Estimates, from a fitted model

It is known that CH6NGeCl3 has an ML-estimated workfunction of 5.3 electron volts.
Property summary for HfC6: ML-estimated work function φ, 4.90 electron-volts.